{"compound": "AuRhPd2", "space_group": "P4/mmm, tetragonal", "method": "ML-DFT-r2SCAN", "fraction of daylight transmitted by a 10-nm-thick film [%]": 20.4}
{"compound": "Co3Rh5", "space_group": "I-4m2", "method": "ML-DFT-r2SCAN", "fraction of daylight transmitted by a 10-nm-thick film [%]": 12.5}
{"compound": "Sr2Ni4Sb3Pb", "space_group": "P-4m2", "method": "ML-DFT-r2SCAN", "fraction of daylight transmitted by a 10-nm-thick film [%]": 46.7}
{"compound": "Y4MgIn2Cu", "space_group": "R-3m, rhombohedral", "method": "ML-DFT-r2SCAN", "fraction of daylight transmitted by a 10-nm-thick film [%]": 24.2}
{"compound": "Ge2Sb3PPd6", "space_group": "Pm, monoclinic", "method": "ML-DFT-r2SCAN", "fraction of daylight transmitted by a 10-nm-thick film [%]": 23.3}
{"compound": "Mn3Al2Sb12RuRh2", "space_group": "Pmmm", "method": "ML-DFT-r2SCAN", "fraction of daylight transmitted by a 10-nm-thick film [%]": 17.3}
{"compound": "Cr2Sb", "space_group": "P4/nmm, tetragonal", "method": "ML-DFT-r2SCAN", "fraction of daylight transmitted by a 10-nm-thick film [%]": 31.8}
{"compound": "La4Pd3Sn", "space_group": "Pmm2, orthorhombic", "method": "ML-DFT-r2SCAN", "fraction of daylight transmitted by a 10-nm-thick film [%]": 32.5}